Predictions of a model fitted to DFT for possibly hypothetical materials

ML-r2SCAN+rVV10 run on cubic NdZn(100) on top of cubic HfC(100), lattice match 2 finished: Φ(NdZn) − Φ(HfC) = -0.58 eV
ML-r2SCAN run on YSi4GePd6Pt (Pmm2) finished: DOS(EF) = 0.299 per eV per atom